Estimated by a model fitted to DFT

Crystal & System & Functional & Binding energy (positive if they attract) (between neutral defects) [eV] \\
\hline
3C-SiC & Ge-on-Si substitution next to a vacancy on the Si sublattice & ML-estimated HSE06 & -0.03 \\